Compound; Functional; Remark; Static dielectric constant
amorphous Al49La44Si7 oxide; ML-DFT-r2SCAN; a learned potential made the glass; 15
amorphous Sb94Ga6 oxide; ML-DFT-r2SCAN; a learned potential made the glass; 15
a-Zn25.4W6.4Si4.8La3.6O59.8; ML-DFT-r2SCAN; a learned potential made the glass; 13
a-Si24.9La6.9B4.8O55.8N7.6; ML-DFT-r2SCAN; a learned potential made the glass; 8
a-Ge17.7Sn12.2Ga4.1O66; ML-DFT-r2SCAN; a learned potential made the glass; 10
a-La16.3Pb15.1Al11.6O57; ML-DFT-r2SCAN; a learned potential made the glass; 19
a-Ti16.2Nb9.2Si6.4O68.2; ML-DFT-r2SCAN; a learned potential made the glass; 19
a-Ti16.2Hf7.8Si7.1Al2.7O66.2; ML-DFT-r2SCAN; a learned potential made the glass; 16
a-Hf27.1Sr10.6O57.3N5; ML-DFT-r2SCAN; a learned potential made the glass; 17
amorphous Zr66Si34 oxynitride with 13% N; ML-DFT-r2SCAN; a learned potential made the glass; 16
a-Sn14.5In9.7Zn8.9Mg7.3O59.7; ML-DFT-r2SCAN; a learned potential made the glass; 14
a-Pb37.6Si8.3O54.1; ML-DFT-r2SCAN; a learned potential made the glass; 18